Ni3Pd2 (Immm) by ML-OFR2 => size of the spin polarisation at Fermi level 79 %
GdV3Ga3Fe (I4mm) by ML-r2SCAN meta-GGA => size of the spin polarisation at Fermi level 13 %
Mn2Pt5Ga (Pbam) by ML-r2SCAN meta-GGA => size of the spin polarisation at Fermi level 15 %
Rh2CuZr (Pbam) by ML-r2SCAN meta-GGA => size of the spin polarisation at Fermi level 21 %
CoTi2NbAs6 (R-3) by ML-r2SCAN meta-GGA => size of the spin polarisation at Fermi level 2 %
Fe3Sr2Au3 (P4/mmm) by ML-r2SCAN meta-GGA => size of the spin polarisation at Fermi level 4 %
LaNi6Ge4 (P-4m2) by ML-r2SCAN meta-GGA => size of the spin polarisation at Fermi level 4 %
NiIr3Cu2 (P-3m1) by ML-r2SCAN meta-GGA => size of the spin polarisation at Fermi level 4 %
Ca7Ru16VO48 (P-31m) by ML-r2SCAN meta-GGA => size of the spin polarisation at Fermi level 4 %
Pr3Zr2In14Ni5 (P3m1) by ML-r2SCAN meta-GGA (remark: 4f moments left out) => size of the spin polarisation at Fermi level 2 %
Mo5Ge6Si8 (Pnma) by ML-r2SCAN meta-GGA => size of the spin polarisation at Fermi level 3 %
Cs3Mn15In2Pt10 (P6/mmm) by ML-r2SCAN meta-GGA => size of the spin polarisation at Fermi level 1 %